Q: What does ML-r2SCAN meta-GGA give for the (101̄0) Sc₂CGa MAX phase surface?
A: The work function is 3.09 eV.

Q: What does ML-DFT (PBEsol) give for the (103) tetragonal MnFe₂SnGe₂ surface in #99?
A: The work function is 4.58 eV.